Mg-Sr-Pt compound Mg3Sr2Pt2 (#12)
functional: ML-r2SCAN
mean interband ε2 from 800 to 2500 nm: 36.0

Ba-Ni-In compound BaNiIn6 (#123)
functional: ML-r2SCAN
mean interband ε2 from 800 to 2500 nm: 33.2

Zr-Co-Ga-Al compound ZrCo2GaAl4 (#139)
functional: ML-r2SCAN
mean interband ε2 from 800 to 2500 nm: 27.6

Mn-Rh-Au compound MnRhAu (#63)
functional: ML-r2SCAN
mean interband ε2 from 800 to 2500 nm: 40.2

SrRhGa2Ge (strontium rhodium gallium germanide) (#63)
functional: ML-r2SCAN
mean interband ε2 from 800 to 2500 nm: 33.5

Y3Cu4Si4 (Immm)
functional: ML-r2SCAN+rVV10
mean interband ε2 from 800 to 2500 nm: 19.8

Cu2Ge2La3Si4 (#71)
functional: ML-r2SCAN
mean interband ε2 from 800 to 2500 nm: 29.9

HfRhIn (P-62m)
functional: ML-r2SCAN
mean interband ε2 from 800 to 2500 nm: 23.6

Y-Cu-Sn compound Y2Cu3Sn (#69)
functional: ML-r2SCAN
mean interband ε2 from 800 to 2500 nm: 37.1

La2In4ZnAl3 (P1)
functional: ML-r2SCAN
mean interband ε2 from 800 to 2500 nm: 45.3

LaPd6Bi2 (P-3m1)
functional: ML-r2SCAN
mean interband ε2 from 800 to 2500 nm: 31.7

Nb-Rh-Al compound Nb2Rh5Al (#55)
functional: ML-r2SCAN
mean interband ε2 from 800 to 2500 nm: 39.0